Surrogate-model predictions

hexagonal InN(0001)A deposited on trigonal Ge2As2Te5(0001) by surrogate r2SCAN+rVV10 → ideal work of separation 1.1 J/m2
kagome CoSn(10-10) deposited on FeB-type ZrGe(110) by surrogate r2SCAN+rVV10 → ideal work of separation 2.88 J/m2
cubic LaTe(100) deposited on cubic HfN(100) by surrogate r2SCAN+rVV10 → ideal work of separation 0.98 J/m2
bcc W(110) deposited on orthorhombic SrCaGe(100) by surrogate r2SCAN+rVV10 (remark: this method failed a lab check: work of separation) → ideal work of separation 1.16 J/m2